Calculated results with some random noise added

Formula	Symmetry	Case	Theory	Remark	Result
HfZrO4	Pc	vacancy on the Zr sublattice and a single Si atom replacing Hf side by side, an ordered alloy	approximate HSE06	the host may rearrange around Si_Hf–v_Zr(-1); Si_Hf–v_Zr can rearrange into a lower defect; the host may rearrange around v_Zr(-1); v_Zr can rearrange into a lower defect	binding energy of the -1 complex 0.44 eV
zinc-blende GaAs	-	As in place of one Ga atom paired with an In_Ga substitution	approximate HSE06	-	binding energy (positive if they attract) (As_Ga(0) + In_Ga(0) → As_Ga–In_Ga(0)) -0.34 eV